According to ML-r²SCAN+rVV10 shifted to the HSE06 gap, Sb(HPO3)2 (#164) has a refractive index at 589 nm (across c) of 1.81.

At the ML-r²SCAN+U shifted to the HSE06 gap level, AlVThO6 (aluminum vanadium thorium oxide) (#163) shows a refractive index at 589 nm (across c) of 2.39.

At the ML-r²SCAN shifted to the HSE06 gap level, ordered Mg0.2Cd0.8F2 (#166) shows a refractive index at 589 nm (across c) of 1.56.

At the ML-r²SCAN+rVV10 shifted to the HSE06 gap level, RbLiPdBr6 (P312) shows a refractive index at 589 nm (across c) of 2.69.

According to ML-r²SCAN shifted to the HSE06 gap, Rb2Ca2(CO3)3 (#146) has a refractive index at 589 nm (across c) of 1.61.

At the ML-r²SCAN shifted to the HSE06 gap + spin-orbit coupling level, BiAuS2 (R-3m) shows a refractive index at 589 nm (across c) of 3.72.

At the ML-r²SCAN shifted to the HSE06 gap level, AgAs3O4 (P42/m) shows a refractive index at 589 nm (across c) of 2.13.

According to ML-r²SCAN+rVV10 shifted to the HSE06 gap, AsTeBr (#156) has a refractive index at 589 nm (across c) of 5.11.

According to ML-r²SCAN+U shifted to the HSE06 gap, InGaOs2O8 (indium gallium osmium oxide) (#164) has a refractive index at 589 nm (across c) of 2.84.

At the ML-r²SCAN+U shifted to the HSE06 gap level, TaV(ClO4)3 (R3c) shows a refractive index at 589 nm (across c) of 1.82.

According to ML-r²SCAN shifted to the HSE06 gap, Cs2TiNb6O18 (cesium titanium niobium oxide) (#164) has a refractive index at 589 nm (across c) of 2.14.

At the ML-r²SCAN shifted to the HSE06 gap level, Fr2NaRhH6 (francium sodium rhodium hydride) (#164) shows a refractive index at 589 nm (across c) of 1.82.

According to ML-r²SCAN+U shifted to the HSE06 gap, K4PF6 (R-3c) has a refractive index at 589 nm (across c) of 1.52.

According to ML-r²SCAN shifted to the HSE06 gap, Cu2HgSiS4 (#121) has a refractive index at 589 nm (across c) of 2.99.

At the ML-r²SCAN shifted to the HSE06 gap level, Tl3Sc3TiS8 (thallium scandium titanium sulfide) (#166) shows a refractive index at 589 nm (across c) of 3.28.

According to ML-r²SCAN shifted to the HSE06 gap, Ca3SrY2Sb2O12 (R3) has a refractive index at 589 nm (across c) of 1.90.

At the ML-r²SCAN shifted to the HSE06 gap level, NaIn(BF4)2 (#147) shows a refractive index at 589 nm (across c) of 1.48.

According to ML-r²SCAN shifted to the HSE06 gap, RbBrF2 (#166) has a refractive index at 589 nm (across c) of 1.43.

At the ML-r²SCAN shifted to the HSE06 gap level, B2AsP (#122) shows a refractive index at 589 nm (across c) of 3.08.

According to ML-r²SCAN shifted to the HSE06 gap + spin-orbit coupling, KBiWO4(SeO4) (#82) has a refractive index at 589 nm (across c) of 2.07.

According to ML-r²SCAN+rVV10 shifted to the HSE06 gap, P4GeTe7 (#164) has a refractive index at 589 nm (across c) of 4.40.

According to ML-r²SCAN+U+rVV10 shifted to the HSE06 gap, CaZnCl4 (calcium zinc chloride) (#141) has a refractive index at 589 nm (across c) of 1.75.

At the ML-r²SCAN shifted to the HSE06 gap level, xenotime-type DyAsO4 shows a refractive index at 589 nm (across c) of 1.78.